Surrogate-model predictions

We ran ML-estimated r2SCAN+rVV10 on the Y2C(0001) (R-3m)/In(101) (I4/mmm) interface and found that its interface separation energy is 2.2 J/m^2. We ran ML-estimated r2SCAN+rVV10 on the TaNi3(100) (Pmmn)/BaAu2P4(001) (Fddd) interface (remark: this method failed a lab check: work of separation) and found that its interface separation energy is 2.85 J/m^2. We ran ML-estimated r2SCAN+rVV10 on Be(0001) on Ta-ended TaB2(0001) (aluminium diboride structure) (remark: this method has passed no lab check, and failed one on pairs that react) and found that its work of interfacial separation per unit area is 4.52 J/m^2. When the Cu(100) (Fm-3m)/Cs2S(100) (Pnma) interface is calculated with ML-estimated r2SCAN+rVV10 (remark: this method failed a lab check: work of separation), the interface separation energy is 0.5 J/m^2. When the Fe(110) (Im-3m)/Ir(100) (Fm-3m) interface is calculated with ML-estimated r2SCAN+rVV10, the interface separation energy is 5.68 J/m^2. We ran ML-estimated r2SCAN+rVV10 on Pm-3m NbRh3(100) on P6/mmm LaGa2(0001) and found that its interface separation energy is 3.86 J/m^2. We ran ML-estimated r2SCAN+rVV10 on Pnnm Pd2B(101) on I4/mmm In(101) and found that its interface separation energy is 2.19 J/m^2. When the YP(100) (Fm-3m)/SrO(100) (Fm-3m) interface is calculated with ML-estimated r2SCAN+rVV10 (remark: this method failed a lab check: work of separation), the interface separation energy is 0.62 J/m^2. When the CuSe2(001) (Pnnm)/Bi(0001) (R-3m) interface is calculated with ML-estimated r2SCAN+rVV10, the interface separation energy is 0.48 J/m^2. We ran ML-estimated r2SCAN+rVV10 on the Ti2GaN(0001) (P63/mmc)/AgInTe2(110) (I-42d) interface (remark: this method failed a lab check: work of separation) and found that its interface separation energy is 2.54 J/m^2. We ran ML-estimated r2SCAN+rVV10 on the TaN(100) (Fm-3m)/IrO2(100) (P42/mnm) interface and found that its interface separation energy is 4.59 J/m^2. We ran ML-estimated r2SCAN+rVV10 on Fm-3m Co2FeAl(110) on Ia-3 Sc2O3(110) (remark: this method failed a lab check: work of separation) and found that its interface separation energy is 1.09 J/m^2. When R32 Ni3Se2(01-12) on Fm-3m Ag(100) is calculated with ML-estimated r2SCAN+rVV10, the interface separation energy is 0.92 J/m^2. We ran ML-estimated r2SCAN+rVV10 on the CuAlTe2(110) (I-42d)/Ca2PI(10-14) (R-3m) interface and found that its interface separation energy is 0.67 J/m^2. We ran ML-estimated r2SCAN+rVV10 on the Cs2HgO2(101) (I4/mmm)/TlAgTe(001) (Pnma) interface and found that its interface separation energy is 0.43 J/m^2. We ran ML-estimated r2SCAN+rVV10 on the LaPd3(100) (Pm-3m)/Hf(10-11) (P63/mmc) interface and found that its interface separation energy is 4.6 J/m^2. We ran ML-estimated r2SCAN+rVV10 on the Cu2SnTe3(121) (Imm2)/RbCaF3(110) (Pm-3m) interface (remark: this method failed a lab check: work of separation) and found that its interface separation energy is 0.44 J/m^2. We ran ML-estimated r2SCAN+rVV10 on the Mo3Si(110) (Pm-3n)/CeO2(110) (Fm-3m) interface (remark: this method failed a lab check: work of separation) and found that its interface separation energy is 2.89 J/m^2. We ran ML-estimated r2SCAN+rVV10 on the LiZnP(110) (F-43m)/SrTiO3(110) (Pm-3m) interface and found that its interface separation energy is 1.36 J/m^2. When the Cr(100) (Im-3m)/Lu2WO6(001) (P2/c) interface is calculated with ML-estimated r2SCAN+rVV10 (remark: this method failed a lab check: work of separation), the interface separation energy is 2.28 J/m^2. When the Ta2Ni(110) (I4/mcm)/Ag(110) (Fm-3m) interface is calculated with ML-estimated r2SCAN+rVV10, the interface separation energy is 3.45 J/m^2. We ran ML-estimated r2SCAN+rVV10 on the ThTe(111) (Pm-3m)/Ir2P(110) (Fm-3m) interface and found that its interface separation energy is 3.5 J/m^2. We ran ML-estimated r2SCAN+rVV10 on I4/mmm OsAl2(101) on F-43m SiC(110) and found that its interface separation energy is 4.19 J/m^2. When the TaTe4(100) (P4/mcc)/CdTe(100) (F-43m) interface is calculated with ML-estimated r2SCAN+rVV10 (remark: this method failed a lab check: work of separation), the interface separation energy is 0.35 J/m^2. When the ZrO2(001) (P42/nmc)/Ca4P2O(001) (I4/mmm) interface is calculated with ML-estimated r2SCAN+rVV10, the interface separation energy is 0.88 J/m^2. When LaScO3(010) (orthorhombic perovskite structure) covered by Al(111) is calculated with ML-estimated r2SCAN+rVV10 (remark: this method failed a lab check: a work of adhesion's change between two substrates), the work of interfacial separation per unit area is 1.36 J/m^2. When the Sr2B2O5(001) (P21/c)/Ba2BiSbO6(11-20) (R-3) interface is calculated with ML-estimated r2SCAN+rVV10, the interface separation energy is 0.71 J/m^2. We ran ML-estimated r2SCAN+rVV10 on the Pt3Ge(101) (I4/mcm)/TbAs(100) (Fm-3m) interface and found that its interface separation energy is 2.18 J/m^2. When the V(100) (Im-3m)/ScGe(010) (Cmcm) interface is calculated with ML-estimated r2SCAN+rVV10, the interface separation energy is 2.74 J/m^2. We ran ML-estimated r2SCAN+rVV10 on Pnma IrGe(001) on P2/c YTaO4(001) (remark: this method failed a lab check: work of separation) and found that its interface separation energy is 0.99 J/m^2. When Bi2O3(010) (bismite structure) covered by Al3Sc(111) is calculated with ML-estimated r2SCAN+rVV10 (remark: this method failed a lab check: a work of adhesion's change between two substrates), the work of interfacial separation per unit area is 1.2 J/m^2. When Fm-3m ScB12(110) on Fd-3m LaRh2(110) is calculated with ML-estimated r2SCAN+rVV10, the interface separation energy is 4.2 J/m^2.